Estimates for ideal, clean interfaces

Calculations on the hexagonal PtSb (10-11)/tetragonal ZrH2 (101) interface with surrogate r2SCAN+rVV10 yield a work of separation W_sep of 2.18 J m-2.

Calculations on the tetragonal Gd2BiO2 (101)/hexagonal Os (0001) interface with surrogate r2SCAN+rVV10 yield a work of separation W_sep of 2.2 J m-2.

With surrogate r2SCAN+rVV10, we obtain for the cubic NiAl (110)/hexagonal LaSeF (10-14) interface (remark: this method failed a lab check: work of separation) a work of separation W_sep of 1.09 J m-2.

With surrogate r2SCAN+rVV10, we obtain for the tetragonal Ta2B (001)/monoclinic ZrTe3 (10-1) interface a work of separation W_sep of 2.64 J m-2.

With surrogate r2SCAN+rVV10, we obtain for the hexagonal TaB2 (0001)/tetragonal FePt (001) interface a work of separation W_sep of 6.22 J m-2.

Calculations on the tetragonal TiH2 (101)/cubic TiTc (100) interface with surrogate r2SCAN+rVV10 yield a work of separation W_sep of 3.66 J m-2.

Calculations on Pnma IrGe(101) on Cmcm SrSn(010) with surrogate r2SCAN+rVV10 yield a work of separation W_sep of 1.61 J m-2.

Calculations on the cubic Ta (110)/cubic Cu3Au (110) interface with surrogate r2SCAN+rVV10 yield a work of separation W_sep of 3.97 J m-2.

Calculations on the orthorhombic SrNbO3 (010)/tetragonal Si3Ge (112) [diamond structure (110)] interface with surrogate r2SCAN+rVV10 (remark: this method failed a lab check: work of separation) yield a work of separation W_sep of 1.81 J m-2.

Calculations on the monoclinic TaAs2 (20-1)/cubic ZrC (100) interface with surrogate r2SCAN+rVV10 yield a work of separation W_sep of 1.48 J m-2.

Calculations on the cubic NbC (100)/cubic LiGa (100) interface with surrogate r2SCAN+rVV10 yield a work of separation W_sep of 1.79 J m-2.

With surrogate r2SCAN+rVV10, we obtain for the orthorhombic CaTi2O4 (010)/tetragonal Zr2Ni (110) interface a work of separation W_sep of 3.18 J m-2.

Calculations on the cubic Au (111)/cubic MgPd (110) interface with surrogate r2SCAN+rVV10 yield a work of separation W_sep of 2.74 J m-2.

Calculations on Fm-3m TiC(100) on I4/m Ti5Se4(110) with surrogate r2SCAN+rVV10 yield a work of separation W_sep of 1.17 J m-2.

Calculations on the TiSi2 (111) (Fddd)/orthorhombic Ir3Si4 (100) interface with surrogate r2SCAN+rVV10 yield a work of separation W_sep of 3.13 J m-2.

Calculations on P63/mmc InGaO3(11-20) on P-4m2 InGaAs2(001) [zincblende (100)] with surrogate r2SCAN+rVV10 yield a work of separation W_sep of 1.35 J m-2.